Compound, Space group, Case, Theory, Remark, Result
Co4(PO4)3, P-1, -, ML-r2SCAN shifted to the HSE06 gap, -, ideal PCE at 0.5 μm absorber thickness (direct transitions only) 11.3 %
YPtIn4 intermetallic, Cmcm, -, ML-DFT (r2SCAN), -, imaginary dielectric function ε_2 (interband only) at 0.75 eV 47.8
LiK2PSe4, I-42m, -, ML-r2SCAN+SOC, -, CB spin splitting 0.0 meV
hexagonal LaZn5(0001)/hexagonal niobium nitride (10-10), -, -, ML-r2SCAN+rVV10, -, smallest cross-interface atomic separation 2.04 angstrom
Hf3Ni2Pd3, P-62m, -, ML-DFT (r2SCAN), -, reflectance dip wavelength 504 nm
Ta21Ag2Te2Se12, Fm-3, -, ML-DFT (r2SCAN), -, highest lattice vibrational frequency 257 1/cm
AuSiIn, P213, -, ML-r2SCAN+rVV10, -, reflectance at 650 nm 56.2 %
YSeCl, P4/nmm, at 300 K, ML-DFT (r2SCAN), -, lattice thermal diffusivity 2.10 mm²/s
Sr4As2IBr, R-3m, -, ML-r2SCAN+rVV10, -, ab-plane effective electron mass 0.46 m0
Sr2BiPO6, I-42m, -, ML-r2SCAN+U, -, bulk modulus under hydrostatic loading 95 GPa
Y8PtTe4S3, P63/m, -, ML-r2SCAN+rVV10, -, reflectance dip wavelength 465 nm
DySbO4, C2/c, -, ML-DFT (r2SCAN), 4f levels left out, estimated band gap volume deformation potential -5.48 eV